Estimated by a model fitted to DFT

monoclinic HfO₂, In–Be defect pair (In_{Hf}–Beᵢ) | surrogate DFT-HSE06 (remark: shallow levels aren't counted) | (+/−) transition level above the valence band: 4.62 eV
ordered Hf₀.₅Zr₀.₅O₂ (Pc), Si–Ta defect pair (Si_{O}–Ta_{Hf}), an ordered alloy | surrogate DFT-HSE06 | pair binding energy for (Si_{O}–Ta_{Hf})³⁻ formed from Si_{O}²⁻ + Ta_{Hf}⁻ (> 0 is attractive): 0.95 eV
wurtzite AlN (P63mc), Ni on Al's site next to interstitial Fe | surrogate DFT-HSE06 | pair binding energy for (Ni_{Al}–Feᵢ)²⁺ formed from Ni_{Al}⁰ + Feᵢ²⁺ (> 0 is attractive): 1.29 eV
monoclinic Ga₂O₃, Cr–Fe defect pair (Crᵢ–Feᵢ) | surrogate DFT-HSE06 (remark: shallow levels aren't counted) | (2+/+) double donor level above the valence band: 3.34 eV
titanium oxide (TiO₂) (P4₂/mnm), vacancy-mediated Y diffusion on the Ti sublattice, rutile, -5 charge state | surrogate DFT-r2SCAN | migration barrier: 2.01 eV
zinc-blende InP, P–Ti defect pair (P_{In}–Ti_{In}) | estimated DFT-HSE06 (remark: shallow levels aren't counted) | (+/0) donor level above the valence band: 1.14 eV
yttrium oxide (Y₂O₃) (Ia3̄), vacancy-mediated As diffusion on the O sublattice, bixbyite, -1 charge state | ML-predicted DFT-r2SCAN | migration barrier: 2.81 eV
Si2N2O (Cmc21), Be on Si's site next to S on O's site | ML-predicted DFT-HSE06 | pair binding energy for (Be_{Si}–S_{O})²⁻ formed from Be_{Si}²⁻ + S_{O}⁰ (> 0 is attractive): 0.55 eV
hexagonal La₂O₃ (P3̄m1), Mo–Ta defect pair (Mo_{La}–Ta_{La}) | surrogate DFT-HSE06 | pair binding energy for (Mo_{La}–Ta_{La})⁴⁺ formed from Mo_{La}²⁺ + Ta_{La}²⁺ (> 0 is attractive): 0.08 eV
α-Al₂O₃ (R3̄c), Ge–S defect pair (Ge_{Al}–S_{O}) | surrogate DFT-HSE06 (remark: shallow levels aren't counted) | (5+/3+) transition level above the valence band: 0.09 eV
monoclinic ZrO₂ (P2₁/c), Lu–Na defect pair (Lu_{Zr}–Na_{Zr}) | estimated DFT-HSE06 | pair binding energy for Fermi energy at mid-gap (> 0 is attractive): -0.47 eV
scandium oxide (Sc₂O₃) (Ia3̄), Be diffusing interstitially, bixbyite, +2 charge state | estimated DFT-r2SCAN | migration barrier: 1.84 eV